Machine-learning estimates, not calculations

Q: What does estimated HSE06 hybrid DFT give for a pair made of interstitial copper and a nitrogen dopant on a carbon site in 3C-SiC (F-43m, No. 216)?
A: The binding energy of the complex (N(C)[+] + Cu(i)[-] → (N(C)-Cu(i))[0], > 0 is attractive) is 0.96 eV.

Q: What does ML-estimated HSE06 hybrid DFT give for a pair made of interstitial nitrogen and an indium dopant on a hafnium site in monoclinic HfO2 (remark: shallow levels aren't counted)?
A: The E(0/2-) - E_VBM is 2.89 eV.